In24V7AsO56 [Fmm2] was studied in ML-PBEsol+U, where its high-frequency relative permittivity equals 5.06.

trigonal palladium zirconium oxide Pd₂ZrO₆ [P321] was studied in ML-HSE06, where its high-frequency relative permittivity equals 8.7.

Cd4ZnO5 [I4] was studied in ML-r2SCANh, where its high-frequency relative permittivity equals 5.16.

trigonal NaCa₃Gd(PO₄)₃F [P3̄] was studied in ML-r2SCAN and HSE06, where its high-frequency relative permittivity equals 2.70.